Estimates from a network trained on simulations for real and hypothetical materials.

We ran ML-r2SCAN+rVV10 with HSE06 band edges on a TiN(100)/Ca3WO6(001) stack (remark: this method failed a lab check) and found that its n-type Schottky barrier is 0.49 eV.